Estimated by a model fitted to DFT

According to estimated HSE, the Cl(C)–Cl(C) pair in 4H-SiC has a binding energy (positive if they attract) (Cl_C(0) + Cl_C(0) → Cl_C–Cl_C(0)) of 1.17 eV.